# Values estimated by a neural network for materials that may not exist (not simulated directly)

Within ML-r²SCAN+rVV10, I4/mmm VNi3(112) on P42/mnm SnO2(101) (remark: this method failed a lab check) is found to have a work of separation of 3.2 J/m².
Within ML-r²SCAN+rVV10, C(0001) [P63/mmc] on SnO2(110) [P42/mnm] (remark: this method failed a lab check) is found to have a work of separation of 0.4 J/m².
Within ML-r²SCAN+rVV10, CaO(100) [Fm-3m] on LaYO3(100) [Pnma] (remark: this method failed a lab check) is found to have a work of separation of 0.8 J/m².
Al2O3(100) [C2/m] on OsP2(101) [Pnnm] was studied in ML-r²SCAN+rVV10 (remark: this method failed a lab check), where its work of separation equals 0.6 J/m².
Within ML-r²SCAN+rVV10, Cmcm VB(111) on Fm-3m Cu(100), fit 2 (remark: this method failed a lab check) is found to have a work of separation of 3.7 J/m².
Ta3Al2C(100) [P4132] on Al2O3(01-12) [R-3c] was studied in ML-r²SCAN+rVV10 (remark: this method failed a lab check), where its work of separation equals 2.0 J/m².
Ag2BaGeS4(100) [I-42m] on Y2Ge2O7(100) [P43212] was studied in ML-r²SCAN+rVV10 (remark: this method failed a lab check), where its work of separation equals 1.0 J/m².
Within ML-r²SCAN+rVV10, Sb2Se3(100) [Pnma] on ZrSe2(0001) [P-3m1] (remark: this method failed a lab check) is found to have a work of separation of 0.2 J/m².
Within ML-r²SCAN+rVV10, Ca3PN(110) [Pm-3m] on Ti3InN(110) [Pm-3m] (remark: this method failed a lab check) is found to have a work of separation of 2.5 J/m².
PtSe2(0001) [P-3m1] on WSi2(110) [I4/mmm] was studied in ML-r²SCAN+rVV10 (remark: this method failed a lab check), where its work of separation equals 1.1 J/m².
Within ML-r²SCAN+rVV10, NbIr3(100) [Pm-3m] on KMnF3(100) [Pm-3m] (remark: this method failed a lab check) is found to have a work of separation of 1.6 J/m².
P6/mmm La10Si8O3(10-10) on Pmc21 AlGaN2(100) [wurtzite (11-20)], fit 3 was studied in ML-r²SCAN+rVV10 (remark: this method failed a lab check), where its work of separation equals 1.9 J/m².
Fm-3m Pt(100) on R-3m YOF(0001) was studied in ML-r²SCAN+rVV10 (remark: this method failed a lab check), where its work of separation equals 0.5 J/m².
Pm-3m BaNbO3(110) on P-6m2 AlSe(0001) was studied in ML-r²SCAN+rVV10 (remark: this method failed a lab check), where its work of separation equals 0.4 J/m².
Pt(100) [Fm-3m] on LaAlO3(11-20) [R-3c] was studied in ML-r²SCAN+rVV10 (remark: this method failed a lab check), where its work of separation equals 1.6 J/m².
Within ML-r²SCAN+rVV10, Hf2Si(001) [I4/mcm] on HoN(100) [Fm-3m] (remark: this method failed a lab check) is found to have a work of separation of 2.4 J/m².
Within ML-r²SCAN+rVV10, Pm-3n W(100) on R-3m AgScO2(01-12) (remark: this method failed a lab check) is found to have a work of separation of 2.7 J/m².
Within ML-r²SCAN+rVV10, P6322 Ni3N(0001) on Pnma SrH2(001) (remark: this method failed a lab check) is found to have a work of separation of 1.9 J/m².
Y3GaO6(110) [Cmc21] on TiO2(101) [P42/mnm], fit 2 was studied in ML-r²SCAN+rVV10 (remark: this method failed a lab check), where its work of separation equals 1.5 J/m².
Ag(111) [Fm-3m] on Ca2Si(011) [Pnma], fit 2 was studied in ML-r²SCAN+rVV10 (remark: this method failed a lab check), where its work of separation equals 1.4 J/m².
Ti5Se4(110) [I4/m] on K2Se3(010) [Cmc21] was studied in ML-r²SCAN+rVV10 (remark: this method failed a lab check), where its work of separation equals 0.8 J/m².
P2/c GdTaO4(001) on Pm-3m RbCaF3(110) was studied in ML-r²SCAN+rVV10 (remark: this method failed a lab check), where its work of separation equals 1.2 J/m².
Pd3Sn(100) [Pm-3m] on Si(110) [Fd-3m] was studied in ML-r²SCAN+rVV10 (remark: this method failed a lab check), where its work of separation equals 3.9 J/m².
Within ML-r²SCAN+rVV10, NbO(100) [Pm-3m] on Sr(0001) [P63/mmc] (remark: this method failed a lab check) is found to have a work of separation of 1.7 J/m².
Within ML-r²SCAN+rVV10, Gd2BiO2(101) [I4/mmm] on InGaO3(0001) [P63/mmc] (remark: this method failed a lab check) is found to have a work of separation of 1.8 J/m².
Within ML-r²SCAN+rVV10, RbNdS2(0001) [R-3m] on ZnTe(110) [F-43m] (remark: this method failed a lab check) is found to have a work of separation of 0.2 J/m².
Within ML-r²SCAN+rVV10, RbNdSe2(10-14) [R-3m] on RbO(011) [Immm] (remark: this method failed a lab check) is found to have a work of separation of 0.3 J/m².
Within ML-r²SCAN+rVV10, CoAl2O4(100) [Fd-3m] on Bi2O2Se(112) [I4/mmm] (remark: this method failed a lab check) is found to have a work of separation of 1.8 J/m².
Within ML-r²SCAN+rVV10, SrCN2(01-12) [R-3m] on NaBr(100) [Fm-3m] (remark: this method failed a lab check) is found to have a work of separation of 0.4 J/m².
Within ML-r²SCAN+rVV10, Fm-3m Ag(111) on Pnma Sb2S3(100) (remark: this method failed a lab check) is found to have a work of separation of 0.6 J/m².
Within ML-r²SCAN+rVV10, Pmn21 WTe2(001) on P4/mmm BaNb4O6(100) (remark: this method failed a lab check) is found to have a work of separation of 1.3 J/m².
P6/mmm TiB2(0001) on F-43m SiGe(110) was studied in ML-r²SCAN+rVV10 (remark: this method failed a lab check), where its work of separation equals 4.2 J/m².